InAs3O6 in No. 5 was studied in ML-r2SCAN+rVV10, where its estimated bandgap energy equals 3.46 eV.

Ca3GeO4(O2) in No. 62 was studied in ML-DFT-HSE06, where its estimated bandgap energy equals 5.05 eV.